ML estimates for materials that may not exist

[ML-RPBE] CuLi2Te(0001) surface in #194: RPBE adsorption energy of N = 1.57 eV